Neural-network predictions for known or invented materials.

## NiPdAgIn (space group P63/mmc)
ML-DFT-r2SCAN results
plasma frequency: 5.84 eV